Surrogate-model predictions

| formula | symmetry | system | method | result |
|---|---|---|---|---|
| bixbyite In2O3 | Ia-3 | first-neighbour pair formed by the Li_In substitutional defect and the O_i defect | ML-HSE06 | pair binding energy at total charge 0 2.43 eV |
| crystalline InGaZnO4, with Ga and Zn ordered in rows | - | nearest-neighbour pair of substitutional K on the Zn site and an extra K atom between lattice sites | estimated HSE06 | neutral-state association energy 2.88 eV |
| w-AlN | - | nearest-neighbor pair of a Ga_N substitution and calcium substituting for aluminum | ML-HSE06 | equilibrium binding energy at the conduction band's bottom -1 eV |
| diamond-cubic Ge | Fd-3m | interstitial F next to a Li_i interstitial | ML-predicted HSE06 | binding energy for E_F pinned at the valence band's top 0.31 eV |